tetragonal Au5PdFe (space group P4/mmm) / ML-DFT-r2SCAN / ρ0λ product: 14.8 ×10⁻¹⁶ Ω m²
monoclinic Mn3PTe2 (space group C2/c) / ML-DFT-r2SCAN / ρ0λ product: 49.7 ×10⁻¹⁶ Ω m²
monoclinic Be3CoNi2Ir6Rh (space group C2/m) / ML-DFT-r2SCAN / ρ0λ product: 10.9 ×10⁻¹⁶ Ω m²
rhombohedral ScTi3Ru4 (space group R-3m) / ML-DFT-r2SCAN / ρ0λ product: 15.1 ×10⁻¹⁶ Ω m²
cubic Ce6Zn6As17 (space group I-43m) / ML-DFT-r2SCAN / ρ0λ product: 79 ×10⁻¹⁶ Ω m²
tetragonal Hf3Ag2 (space group P4/mbm) / ML-DFT-r2SCAN / ρ0λ product: 18.3 ×10⁻¹⁶ Ω m²
Cs4Pa3O10 (space group I4/mmm) / ML-r²SCAN+U / ρ0λ product: 76 ×10⁻¹⁶ Ω m²
trigonal LiMgGa4 (space group P-3m1) / ML-DFT-r2SCAN / ρ0λ product: 12.0 ×10⁻¹⁶ Ω m²